These calculated values have been blurred a little, so none is exact

When the complex formed by a S substitutional and an As substitutional in diamond cubic Si is calculated with approximate HSE, the Eb for p-type limit, EF = Ev (> 0 is attractive) is -0.27 eV.
We ran approximate HSE on Ge on Si's site next to interstitial O in α-quartz SiO2 in P3221 and found that its Eb for neutral pair from neutral constituents (> 0 is attractive) is -0.32 eV.